Rough figures, taken from calculations and perturbed at random.

Applied to migration of the iron interstitial in corundum alumina (doubly positive) (remark: At the highest saddle the closed shell isn't the lowest electronic state; If the spin changes on the way, to 4 unpaired electrons, the barrier in r2SCAN could be as low as 3.06 eV; If the spin changes on the way, to 4 unpaired electrons, the barrier in HSE06 could be as low as 2.54 eV; If the spin changes on the way, to 2 unpaired electrons, the barrier in r2SCAN in the smaller cell could be as low as 3.61 eV), approximate r2SCAN gives the migration energy barrier along the [0 0 1] direction as about 4.73 eV.
Within approximate r2SCAN, the binding energy Eb (energy cost of separating the pair) for Sc_Zr⁻ + Vac_O²⁺ -> (Sc_Zr–Vac_O)⁺ for a Sc_Zr-Vac_O pair in monoclinic zirconia (#14) comes to about 0.8 eV.
With the approximate r2SCAN functional, the upper limit of the migration energy for three-dimensional diffusion for migration of the silicon interstitial in rutile titanium dioxide (net charge +4) works out to about 1.6 eV.
Going by approximate HSE06, the (3-/2-) thermodynamic transition level above the valence band edge for a Vac_W-H_i pair in 2H-tungsten disulfide (#194) (remark: v_W–H_i(-3) may not be converged; at or just beyond a band edge in HSE06) should be 1.60 eV.
